Values estimated by a neural network for possibly hypothetical materials (not first-principles results):

1. La3BiO3 (space group C2/m), Bi and La on each other's sites, charge: 0: ML-r²SCAN close anti-site pair energy 5.89 eV
2. Gd₂TiO₅ (space group Pnma, No. 62), (Gd_Ti + Ti_Gd) defect complex, charge: 0: ML-r²SCAN close anti-site pair energy 3.08 eV
3. ZnSr (space group P6₃/mmc, No. 194), (Zn_Sr + Sr_Zn) defect complex, charge: 0: ML-r²SCAN close anti-site pair energy 2.94 eV
4. Cu2MnTe2 (space group P2/c), Cu and Mn on each other's sites, charge: 0: ML-r2SCAN+rVV10 close anti-site pair energy 0.39 eV
5. Mg₄Sb₂O₉ (space group P3̄c1, No. 165), (Mg_Sb + Sb_Mg) defect complex, charge: 0: ML-r²SCAN close anti-site pair energy 2.53 eV
6. AlVO₄ (space group C2/m, No. 12), interchange of one O atom and one V atom, charge: 0: ML-r²SCAN close anti-site pair energy 8.38 eV
7. In7BN8 (space group Cm), B and In on each other's sites, charge: 0: ML-r²SCAN close anti-site pair energy 0.68 eV
8. BaCaSi (space group Pnma), Ca and Ba on each other's sites, charge: 0: ML-r²SCAN close anti-site pair energy 0.39 eV
9. Ba2Sr8Zn (space group C2/m), Zn and Sr on each other's sites, charge: 0: ML-r²SCAN close anti-site pair energy 1.11 eV
10. LaAsSe (space group Pnma, No. 62), (As_La + La_As) defect complex, charge: 0: ML-r²SCAN close anti-site pair energy 4.66 eV
11. Ir₄PtIn₅ (space group P4/mmm, No. 123), (Pt_In + In_Pt) defect complex, charge: 0: ML-r²SCAN close anti-site pair energy 1.18 eV
12. Cu₃MnTe₄ (space group P4̄3m, No. 215), (Cu_Mn + Mn_Cu) defect complex, charge: 0: ML-r2SCAN+rVV10 close anti-site pair energy 0.23 eV
13. Dy₂Pd₂Pb (space group P4/mbm, No. 127), (Pb_Pd + Pd_Pb) defect complex, charge: 0: ML-r²SCAN close anti-site pair energy 1.37 eV
14. Fe2Al2Si3 (space group Im-3m), Fe and Si on each other's sites, charge: 0: ML-r²SCAN close anti-site pair energy 2.36 eV
15. herderite (CaBe(PO₄)F), (O_P + P_O) defect complex, charge: 0: ML-r²SCAN close anti-site pair energy 12.05 eV
16. Ca₃Si₅ (space group P6̄2m, No. 189), (Si_Ca + Ca_Si) defect complex, charge: 0: ML-r²SCAN close anti-site pair energy 2.97 eV
17. ZrMnAs₂ (space group P4/nmm, No. 129), (Mn_Zr + Zr_Mn) defect complex, charge: 0: ML-r²SCAN close anti-site pair energy 1.71 eV
18. La₂₆Co₃Ni₅Ag₄ (space group C2/m, No. 12), (La_Ag + Ag_La) defect complex, charge: 0: ML-r²SCAN close anti-site pair energy 1.19 eV
19. TaCoRuRh (space group Pmmm, No. 47), (Ta_Rh + Rh_Ta) defect complex, charge: 0: ML-r²SCAN close anti-site pair energy 1.28 eV
20. ordered Ge₀.₅Sn₀.₅O₂ (space group I4₁md, No. 109), (Sn_Ge + Ge_Sn) defect complex, charge: 0: ML-r²SCAN close anti-site pair energy -0.19 eV
21. Mg3Ni20Ge6 (space group Fm-3m), Mg and Ni on each other's sites, charge: 0: ML-r²SCAN close anti-site pair energy 0.66 eV
22. V3Pt (space group Pm-3n), Pt and V on each other's sites, charge: 0: ML-r²SCAN close anti-site pair energy 0.88 eV
23. Hf₂NbBi (space group P4/mmm, No. 123), (Nb_Hf + Hf_Nb) defect complex, charge: 0: ML-r²SCAN close anti-site pair energy 0.41 eV
24. CaSbSi (space group P2₁3, No. 198), (Sb_Si + Si_Sb) defect complex, charge: 0: ML-r²SCAN close anti-site pair energy 0.85 eV